We used a machine-learned model to estimate what the named method would give for every value below; these are not calculations or measurements. Some random noise has been added.

For reference, the surrogate HSE binding energy (positive if they attract) (between neutral defects) for the hydrogen interstitial paired with carbon incorporated on the arsenic sublattice in zinc blende boron monoarsenide is about 3.2 eV.
We report the surrogate HSE binding energy (positive if they attract) (between neutral defects) for a Li-on-Ga substitution complexed with the Pd interstitial in wurtzite gallium nitride (#186) as about 4.7 eV.
Evaluating the binding energy (positive if they attract) (between neutral defects) for a complex of Ni in an interstitial position and Se-site Cl in 2H-tungsten diselenide with surrogate HSE gives 0.4 eV.
We report the surrogate HSE neutral binding energy (referenced to the two isolated neutral defects, positive if pairing is favoured) for one Cl atom in place of a host Se atom with an adsorbed Cr atom as its nearest neighbour in MoSe<sub>2</sub> monolayer as 1.8 eV.
The surrogate r2SCAN+rVV10 work of separation after relaxation for Bi(0001)/La<sub>2</sub>O<sub>3</sub>(0001) with 1.1e15 Mg atoms per square centimetre between film and substrate (remark: this method failed a lab check: a work of adhesion's change between two substrates) is 0.92 J/m2.
